Estimates from a network trained on simulations for materials that may not exist (not simulated directly).

We ran ML-r2SCAN meta-GGA on Ir1 Sn2 Sr2 in C2/m and found that its plasma energy is 2.77 eV.

When Nb2 Pd1 Se6 in C2/m is calculated with ML-r2SCAN+rVV10, the plasma energy is 2.03 eV.

When D03 Co3Fe is calculated with ML-r2SCAN meta-GGA, the plasma energy is 7.50 eV.

When Ru4 Zn1 Zr3 in P4/mmm is calculated with ML-r2SCAN meta-GGA, the plasma energy is 4.95 eV.